Estimates, from a fitted model

For each compound: ML-estimated energy gap [electron volts]; ML-estimated coefficient of thermal conductivity [W/(m K)]
Sr4EuB2.9N0.1O10: 3.38, 2.39
Ge0.5Sn0.5Se: 0.95, 0.97
Cs4PtSb2Cl12: 2.07, 0.379
Na3Cd2Se10I3O31: 3.94, 0.94
Ta1.8V0.2FeO6: 2.01, 3.02
Na3MnVS5: 1.63, 1.39
Yb0.52Ho0.48TaO4: 4.47, 3.25
Ag2Ga2Bi2Cl8S3: 2.30, 0.429
Cs2Zn3Te4 (Ibam): 2.73, 0.78
Y4SbSe9Ga: 1.44, 0.69
Rh4Pb2O9F2: 0.95, 3.05
YScS3: 2.16, 1.84
Cu6PSe5Cl: 1.71, 0.77
KSc0.3Y0.7Se2O6 (Pnma): 5.06, 1.49
AuBr1.2Cl1.8: 1.71, 0.80
CuGaS0.4Se1.6: 1.84, 2.93